Neural-network predictions for real and hypothetical materials.

Task: estimate the ML-DFT (r2SCAN) result for Tl4Fe3Ge2S11 (space group Cc).
Answer: B_0 19.0 GPa

Task: estimate the ML-r2SCAN+rVV10 result for tetragonal Ge8H24SbN2Se10Sn4 (space group I-4, no. 82).
Answer: B_0 17.1 GPa

Q: What does ML-DFT (r2SCAN) give for SrPd3Zr4O12 (space group P4/mbm)?
A: The B_0 is 200 GPa.

Q: What does ML-DFT (r2SCAN) give for tetragonal Y2TiPt4Ge3 (space group P-4m2, no. 115)?
A: The B_0 is 149 GPa.